Surrogate-model predictions for known or invented materials

Compound, Functional, Remark, Result
La0.5Bi0.5InO3/BiLuO3 on SrZrO3(001), an ML model of a dielectric-dependent hybrid + spin-orbit coupling, this method failed a lab check, electron barrier from La0.5Bi0.5InO3 into BiLuO3 -0.04 eV
"AgTaO3/LaAlO3 heterojunction, pseudomorphic on AgSbO3(001)", an ML model of a dielectric-dependent hybrid + spin-orbit coupling, this method failed a lab check, electron barrier from AgTaO3 into LaAlO3 1.62 eV
"SrHfO3/BiInO3 heterojunction, pseudomorphic on KSbO3(001)", an ML model of a dielectric-dependent hybrid + spin-orbit coupling, this method failed a lab check, electron barrier from SrHfO3 into BiInO3 -1.47 eV
"β-AlxIn1−xGaO3 (x = 0.75)/β-AlGaO3 heterojunction, pseudomorphic on β-Al1.5In0.25Ga0.25O3(001)", an ML model of a dielectric-dependent hybrid + spin-orbit coupling, this method failed a lab check, electron barrier from β-Al0.75In0.25GaO3 into β-AlGaO3 0.54 eV
KTaO3/YGa0.25Lu0.75O3 on YInO3(001), an ML model of a dielectric-dependent hybrid + spin-orbit coupling, this method failed a lab check, electron barrier from KTaO3 into YGa0.25Lu0.75O3 2.56 eV
β-Al1.5In0.5O3/β-Al0.75In0.5Ga0.75O3 on β-Al1.5In0.5O3(001), an ML model of a dielectric-dependent hybrid + spin-orbit coupling, this method failed a lab check, electron barrier from β-Al1.5In0.5O3 into β-Al0.75In0.5Ga0.75O3 -0.76 eV
"β-(AlxGa1−x)2O3 (x = 0.75)/β-AlInxGa1−xO3 (x = 0.5) heterojunction, pseudomorphic on β-Al2Se3(001)", an ML model of a dielectric-dependent hybrid + spin-orbit coupling, this method failed a lab check, electron barrier from β-Al1.5Ga0.5O3 into β-AlIn0.5Ga0.5O3 -1.20 eV
KNbO3/Sr0.5Pb0.5TiO3 on K0.5Ag0.5NbO3(001), an ML model of a dielectric-dependent hybrid + spin-orbit coupling, this method failed a lab check, electron barrier from KNbO3 into Sr0.5Pb0.5TiO3 0.61 eV